Estimates for ideal, clean interfaces

Pm-3m CoAl(110) on I4/mmm Y2BiO2(103) / estimated r2SCAN+rVV10 / work of separation 1.75 J/m²
R-3m Ba3P2O8(0001) on Pnma PbBr2(001) / estimated r2SCAN+rVV10 / work of separation 0.29 J/m²
rhombohedral PdCoO<sub>2</sub>(01-12)/tetragonal HgCdTe<sub>2</sub>(100) [zincblende (110)] stack / estimated r2SCAN+rVV10 (remark: this method failed a lab check: work of separation) / work of separation 0.7 J/m²
P63/mmc Ho(10-10) on P3121 B2O3(01-11) / estimated r2SCAN+rVV10 (remark: this method failed a lab check: work of separation) / work of separation 1.33 J/m²